Estimated by a model fitted to DFT

Compound  Space group  Case  Method  Remark  Result
silicon  -  Na occupying one Si site paired with a single Si vacancy at nearest-neighbour distance  surrogate HSE06  -  binding energy (positive if they attract) (Na_Si(0) + v_Si(0) → Na_Si–v_Si(0)) 3.21 eV
4H-SiC  P63mc  F on C's site next to N on Si's site  surrogate HSE06  -  binding energy (Fermi level at the conduction band's bottom) 3.05 eV
wurtzite GaN  P63mc  Ag_Ga-Ca_Ga pair  ML-estimated HSE06  -  binding energy of the complex formed via Ag_Ga(+1) + Ca_Ga(0) → Ag_Ga–Ca_Ga(+1) 0.54 eV
HfO2  Pca21  S on O's site next to Zr on Hf's site  ML-estimated HSE06  shallow levels aren't counted  transition level above valence band (+4/+2) 1.42 eV